Surrogate-model predictions:

formula & space group & case & functional & remark & result \\
\hline
hexagonal BaAlBO$_3$F$_2$ & P-62c, #190 & Mg$_\text{Ba}$ & ML-r2SCAN with HSE06 band edges & further charges may be stable & (0/-1) charge transition level above the VBM 7.1 eV \\
orthorhombic Ga$_8$B$_9$W$_4$ & Pbam, #55 & - & ML-r²SCAN & - & plasma frequency ω$_p$ 2.7 eV \\
In$_{0.3125}$Ga$_{0.6875}$As/Cd$_{0.8125}$Mg$_{0.1875}$Se interface, pseudomorphic on GaSb(110) & - & - & ML-HSE06+SOC & this method failed a lab check & barrier height for holes going from In$_{0.3125}$Ga$_{0.6875}$As to Cd$_{0.8125}$Mg$_{0.1875}$Se 1.2 eV \\
tetragonal In$_2$AuNi$_2$ & P4/mbm, #127 & - & ML-r²SCAN & - & enthalpy of formation -0.1 eV atom⁻¹ \\
K4TeO5 & I4/m & Co on Te's site, in the growth that favours it most & ML-r2SCAN with HSE06 band edges & further charges may be stable & formation energy for E$_F$ in the middle of the band gap 1.9 eV \\
monoclinic CoNiSe$_4$ & P2/m, #10 & - & ML-r²SCAN & - & enthalpy of formation -0.3 eV atom⁻¹ \\
amorphous Mo70B25Ti5 oxide & - & - & ML-r2SCAN with HSE06's shift & a learned potential made the glass; this method failed a lab check & predicted E$_{Tauc}$ 4.0 eV \\
LaMg$_3$(110)/hexagonal BN(0001) & - & - & ML-r2SCAN+rVV10 with HSE06 band edges & this method failed a lab check & electron barrier height 1.8 eV \\
amorphous Al31Sb28La25Mg16 oxide & - & - & ML-HSE & a learned potential made the glass & predicted E$_{gap}$ (incl. tail states) 4.6 eV \\
monoclinic Pa$_2$FeS$_6$ & P2$_1$/c, #14 & Pa–S antisite pair, charge: 0 & ML-r²SCAN & - & defect formation energy E$_{form}$ of a closely spaced antisite pair 6.0 eV \\
monoclinic Ge$_8$CoRuSc$_2$ & P2/m, #10 & - & ML-r²SCAN & - & predicted bandgap energy 0.0 eV \\
non-crystalline La$_{25.9}$Si$_{9.4}$Ti$_{5.8}$O$_{38.3}$N$_{20.6}$ & - & - & ML-r2SCAN+rVV10 & a learned potential made the glass & mass density ρ$_m$ 5.5 g/cm^3 \\
monoclinic AgBa$_6$O$_2$ & C2/c, #15 & - & ML-r2SCAN+rVV10 & - & bulk modulus B$_0$ 12 GPa \\
non-crystalline Pb$_{20.6}$W$_{10.3}$Te$_{5.9}$O$_{63.2}$ & - & - & ML-r2SCAN+rVV10 & a learned potential made the glass & elastic modulus (E) 32 GPa \\
triclinic NaMoO$_6$P & P1, #1 & - & ML-r²SCAN & - & enthalpy of formation -2.3 eV atom⁻¹ \\
monoclinic Mn$_2$O$_3$ & C2/c, #15 & - & ML-r2SCAN+U & without LO-TO splitting & highest-frequency Γ mode without LO–TO splitting 658 1/cm \\
Ni$_3$Sn$_4$(20-1)/AgAuF$_4$(110) & - & - & ML-r2SCAN+rVV10 with HSE06 band edges & this method failed a lab check & electron barrier height 0.9 eV \\
monoclinic ordered Rb$_2$Ga$_{0.5}$Al$_{0.5}$SbTe & C2, #5 & temperature: 300 & ML-r²SCAN & - & directionally averaged lattice thermal conductivity κ$_l$ at 300 K for a monoisotopic composition (Peierls–Boltzmann equation, r2SCAN) 0.6 W m⁻¹ K⁻¹ \\
In$_{0.375}$Al$_{0.3125}$Ga$_{0.3125}$As/In$_{0.9375}$Ga$_{0.0625}$As$_{0.25}$P$_{0.75}$ interface, pseudomorphic on InP(001) & - & - & ML-HSE06+SOC & this method failed a lab check & barrier height for electrons going from In$_{0.375}$Al$_{0.3125}$Ga$_{0.3125}$As to In$_{0.9375}$Ga$_{0.0625}$As$_{0.25}$P$_{0.75}$ -0.2 eV \\
tetragonal Ta$_2$ZnO$_6$ & P4$_2$2$_1$2, #94 & O vacancy hopping, ion charge: -2, path: the easiest & ML-r2SCAN on a learned potential's paths & - & diffusion barrier 1.0 eV \\
triclinic ZrPrSiF$_9$ & P-1, #2 & - & ML-r²SCAN & without LO-TO splitting & highest-frequency Γ mode without LO–TO splitting 734 1/cm \\
monoclinic Nb$_{15}$Zr$_5$Si$_{16}$ & P2$_1$, #4 & - & ML-r2SCAN, quasi-harmonic to first order & - & mean linear thermal expansion coefficient at 300 K from r2SCAN 7 ppm/°C \\
trigonal HfNiTeO$_6$ & P312, #149 & V$_\text{O}$ (q = 0), in the oxygen-rich limit & ML-r²SCAN & - & defect formation enthalpy ΔH$_f$ 3.0 eV \\
monoclinic Co$_4$OF$_7$ & P2$_1$, #4 & - & ML-HSE & - & predicted bandgap energy 2.6 eV \\